Values estimated by a neural network for possibly hypothetical materials (not first-principles results):

The Ga_Fe + Fe_Ga antisite pair in Fe4Co2GaSb2 in Cmcm, No. 63 (charge: 0) was studied in ML-DFT (r2SCAN), where its energy to exchange two nearby atoms equals 0.60 eV.
Ho3AcO6 in R-3, No. 148 (T/K = 300) was studied in ML-DFT (r2SCAN), where its isotopically pure lattice thermal conductivity equals 6.8 W/(m K).
the Ru2NiSi(111) surface in P4/mmm, No. 123 was studied in ML-DFT (r2SCAN), where its surface energy equals 2.13 J/m2.
Within ML-DFT (r2SCAN), the neutral lanthanum vacancy (VLa) in La3Ni2Cu9 in Immm, No. 71 (La-rich limit) is found to have a formation energy of 2.76 eV.
Y2IrZn in P21/m, No. 11 was studied in ML-DFT (r2SCAN), where its shear modulus equals 25.8 GPa.
La4NbNi4MoRu3 in P3m1, No. 156 was studied in ML-DFT (r2SCAN), where its shear modulus equals 26.8 GPa.
TaOBr3 in C2/m, No. 12 (T/K = 300) was studied in ML-r2SCAN+rVV10, where its isotopically pure lattice thermal conductivity equals 3.3 W/(m K).
Within ML-HSE06 + spin-orbit coupling, the In0.5625Ga0.4375P0.25Sb0.75/AlSb0.9375As0.0625 heterojunction on GaSb(001) (remark: this method failed a lab check) is found to have an electron barrier from the first layer into the second of 0.76 eV.
Zr6Ta2MoSn2N7 in P63mc, No. 186 was studied in ML-r2SCAN, quasi-harmonic to first order, where its mean linear thermal expansion at 300 K by r2SCAN equals 7.1 10⁻⁶/K.
K2MoGeO4 in Pca21, No. 29 was studied in ML-r2SCAN+U, where its estimated band gap equals 2.14 eV.
LiCu4PPd4 in Cc was studied in ML-DFT (r2SCAN), where its plasma frequency equals 3.99 eV.
Within ML-r2SCAN+U, the (11-20) surface of Ca4CrO6 in R-3c is found to have a surface energy of 0.95 J/m2.
bilayer Nb2HfSe7 was studied in ML-r2SCAN+rVV10 (remark: this method failed a lab check), where its work of separation equals 0.331 J/m².
Within an ML model of a learned potential, amorphous As23Ge11Se66 is found to have a density of 4.09 g/cm³.
A carbon substitutional on phosphorus (CP) in Na2Ge3P3 in C2/m, No. 12 (at the chemical potential limit most favorable to the defect) was studied in ML-r2SCAN with HSE06 band edges (remark: further charges may be stable), where its formation energy with Fermi level in mid gap equals 2.10 eV.
Within ML-hybrid DFT (HSE06), F vacancy in Sr2PF in Fd-3m (remark: further charges may be stable) is found to have a transition level above valence band (+1/0) of 1.05 eV.